Estimates, from a fitted model

Columns: ML-estimated volume per atom [Å³]; ML-estimated linear thermal expansion coefficient [10⁻⁶/K]
Ba2(BO3)Br (P321, No. 150) = 20.5, 15.9
CsH3MgN2 (Pnma) = 14.04, 20.5
Tb4I6O = 33.1, 23.4
Zr3Mn2In6 = 20.2, 14.0
NdTeNO3 = 15.51, 13.4
Eu3Se4Br0.95Sn0.05 = 26.9, 15.6
HgH8.1O0.9C4SBr2 (C2/c) = 13.47, 28.6
Ca2TiP2H4O10 (P-1, No. 2) = 10.38, 10.5
Lu2SiSe5 = 24.3, 10.5
H2C6Br2IF = 17.35, 31.8
Ni2Nb4Cd3O15 = 11.95, 8.5
Rb4CdNi3F12 = 14.66, 17.8
Sr6Sc6S17 = 22.7, 12.5
Hf9Te11 = 25.2, 11.0
Ba5AlIr2B11 (Pnma, No. 62) = 16.70, 9.1
CaMn10Si6 = 13.42, 13.3